Estimated by a model fitted to DFT

According to ML-HSE06, interstitially diffusing P, q = +1 in bulk 2H-MoS2 has a migration barrier of 0.92 eV.
According to ML-r2SCAN, Bi migration by the interstitial mechanism in CdTe (space group F-43m) (zinc-blende, charge +1) has a diffusion barrier of 0.78 eV.
At the ML-r2SCAN level, C_int in charge state +2 in rock-salt MgO shows a hopping barrier for long-range diffusion of 2.27 eV.
At the ML-estimated r2SCAN level, interstitial arsenic diffusion in Si (space group Fd-3m) (diamond-cubic, charge 0) shows an energy barrier for diffusion (excluding formation) of 0.27 eV.
According to surrogate r2SCAN, hafnium migration by the interstitial mechanism in AlN (space group P63mc) (wurtzite, charge +4) has an activation energy for migration of 1.86 eV.
According to estimated r2SCAN, the -1 state of interstitially diffusing N in GaP (zinc-blende) has a migration barrier of 1.31 eV.
According to estimated HSE06, the -1 state of P on Zn moving with a neighbouring V_Zn in ZnSe (space group F-43m) (zinc-blende) has a long-range migration barrier of 2.09 eV.
At the ML-estimated r2SCAN level, mobile interstitial F [-1] in zinc-blende ZnS shows a migration barrier of 1.3 eV.
At the ML-predicted r2SCAN level, Si_i in charge state +4 in ZnTe (space group F-43m) (zinc-blende) shows a migration barrier of 1.49 eV.
At the estimated HSE06 level, Cd migration by the vacancy mechanism in GaAs (space group F-43m) (zinc-blende, on Ga's site, paired with a vacancy of Ga, charge -4) shows a migration barrier of 2.07 eV.
According to estimated HSE06, the interstitial Ag atom with charge 0 in Al2O3 (space group C2/m) (θ-phase) has a rate-limiting migration barrier of 0.18 eV.
According to ML-predicted HSE06, As migration by the vacancy mechanism in BeO (space group P63mc) (wurtzite, on O's site, paired with a vacancy of O, charge +1) has a migration barrier of 3.54 eV.